Estimates, from a fitted model

Columns: ML-estimated band gap [eV]; ML-estimated total thermal conductivity [W m⁻¹ K⁻¹]; ML-estimated volume per atom [Å³]; ML-estimated Debye temperature [K]; ML-estimated optical dielectric constant
CuAl0.22Cs0.78S2, 1.52 0.74 25.8 192 4.8
CI3.96Br0.04, 2.15 1.1 38.5 108 5.2
Nb2Tl3AgSe12, 1.00 0.59 26.8 159 9
Ag2ZrF6, 4.97 0.9 13.67 215 2.4
K2NaAs3S6, 2.28 1.1 26.0 205 4.9
GdHo6Bi3O15, 3.24 1.3 15.00 330 4.5
Tb2Be2Ge0.92Ti0.08O7, 5.20 4.0 11.24 543 3.4
Im-3 SmCr4Cu3O12, 0.46 4.6 9.63 616 11